Estimates, from a fitted model

Columns: ML-estimated E_g [electronvolts]; ML-estimated Debye temperature [K]; ML-estimated melting point [kelvins]; ML-estimated shear modulus [GPa]; ML-estimated bulk modulus [GPa]
Rb₀.₈₉Cs₀.₁₁Cl (space group Pm3̄m, No. 221) 8.27 170 915 8.0 17.1
Cu₄N₆O₁₉ (space group P3, No. 143) 3.24 260 508 10.9 17.1
Bi₁.₉Y₀.₁Se₃O₁₀ 3.89 240 863 20.7 34.2
Cu1.96Cd0.396Zn0.594Ge0.28Sn0.74S4 (space group Pmn21) 1.60 300 1232 28.0 73
Ag₈SiSe₅.₇Te₀.₃ 1.08 150 1079 12.3 47.7
CuIn0.99La0.01Te2 0.99 190 1061 19.5 41.6
HKLaO₅Ta 4.67 330 1573 37.6 70
CrO₉PrSe₃ 3.20 320 1157 29.8 49.1